Estimates for ideal, clean interfaces

[ML-estimated r2SCAN+rVV10] Ta2O5(100) (B-type pentoxide type)–Be(0001) interface (remark: this method failed a lab check: a work of adhesion's change between two substrates): work of separation = 0.81 J/m²
[ML-estimated r2SCAN+rVV10] BaO(110) (rock salt type)–Ir(001) interface (remark: this method failed a lab check: a work of adhesion's change between two substrates): work of separation = 1.62 J/m²
[ML-estimated r2SCAN+rVV10] Pm-3m TiRe(111) on Fd-3m ZnAl2O4(111) (remark: this method failed a lab check: work of separation): work of separation = 3.52 J/m²
[ML-estimated r2SCAN+rVV10] Mo5Si3(100) (I4/mcm) on a Lu2Ti2O7(100) (Fd-3m) substrate (remark: this method failed a lab check: work of separation): work of separation = 1.45 J/m²
[ML-estimated r2SCAN+rVV10] P21 Te2O5(10-1) on Fdd2 PtF4(010): work of separation = 0.66 J/m²
[ML-estimated r2SCAN+rVV10] V5Si3(100) (I4/mcm) on a ZrN(100) (Fm-3m) substrate: work of separation = 4.74 J/m²
[ML-estimated r2SCAN+rVV10] Sc5Ge3(10-10) (P6_3/mcm) on a HfN(100) (Fm-3m) substrate: work of separation = 2.35 J/m²
[ML-estimated r2SCAN+rVV10] I4/mcm W2B(101) on Pm-3n Nb3Au(111): work of separation = 5.27 J/m²
[ML-estimated r2SCAN+rVV10] CuInS2(101) (I-42d) on an AlWO4(20-1) (C2/m) substrate: work of separation = 0.89 J/m²
[ML-estimated r2SCAN+rVV10] Fm-3m Ca(100) on P63/mmc MnTe(10-12) (remark: this method failed a lab check: work of separation): work of separation = 1.41 J/m²
[ML-estimated r2SCAN+rVV10] Pm-3m TiTc(111) on Fm-3m Cu(100): work of separation = 3.37 J/m²
[ML-estimated r2SCAN+rVV10] C(0001) (P6_3/mmc) on a TiAlN2(001) (P4/mmm) [rock salt (100)] substrate: work of separation = 0.71 J/m²